Machine-learning estimates, not calculations

- BaHI(001) covered by AlInP2(112) [zincblende (110)]: ML-predicted r2SCAN+rVV10 work of separation per unit area 0.22 J m-2
- CaNb2O6(100) covered by CaBr2(110): ML-predicted r2SCAN+rVV10 work of separation per unit area 0.28 J m-2
- Th2N2Te(101) covered by Sc5Ge3(0001): ML-predicted r2SCAN+rVV10 (remark: this method failed a lab check: work of separation) work of separation per unit area 1.88 J m-2
- CuInSe2(103) covered by Au(100): ML-predicted r2SCAN+rVV10 (remark: this method failed a lab check: work of separation) work of separation per unit area 1.35 J m-2
- BeTe(110) covered by YGe3(021): ML-predicted r2SCAN+rVV10 (remark: this method failed a lab check: work of separation) work of separation per unit area 0.84 J m-2
- Rb2Se3(110) covered by CoPt(001): ML-predicted r2SCAN+rVV10 (remark: this method failed a lab check: work of separation) work of separation per unit area 1.7 J m-2
- PtSn2(111) covered by Pt(110): ML-predicted r2SCAN+rVV10 work of separation per unit area 3.3 J m-2
- PbZrO3(001) covered by Ba2In2O5(100): ML-predicted r2SCAN+rVV10 work of separation per unit area 2.12 J m-2
- P63/mcm Ta5N6(0001) on Cmcm YGe(001): ML-predicted r2SCAN+rVV10 work of separation per unit area 2.09 J m-2
- ZnSnF6(01-12) covered by ScAl3N4(010) [wurtzite (11-20)]: ML-predicted r2SCAN+rVV10 work of separation per unit area 2.21 J m-2
- LaNbO4(110) covered by Pt(111): ML-predicted r2SCAN+rVV10 (remark: this method failed a lab check: work of separation) work of separation per unit area 1.05 J m-2
- Ni5Ge3(110) covered by Pd(100): ML-predicted r2SCAN+rVV10 work of separation per unit area 3.75 J m-2
- La(001)/NbC(001) interface: ML-predicted r2SCAN+rVV10 (remark: this method has passed no lab check, and failed one on pairs that react) interface separation energy 2.22 J m-2
- P21/m ZrS3(001) on Fd-3m Ge(100): ML-predicted r2SCAN+rVV10 work of separation per unit area 0.61 J m-2
- Zr3Te(100) covered by SrPd2(100): ML-predicted r2SCAN+rVV10 work of separation per unit area 2.76 J m-2
- SrNb2O6(010) covered by ZrSe3(001): ML-predicted r2SCAN+rVV10 work of separation per unit area 0.34 J m-2